cubic iridium (Ir) (space group Fm-3m, #225), dilute solid solution of silver | ML-r²SCAN | enthalpy of dissolution of the solute from its elemental form 1.61 eV
Dy2Ta8O (space group C2/m) | ML-r²SCAN (remark: 4f levels left out) | predicted VBM–CBM gap 0.00 eV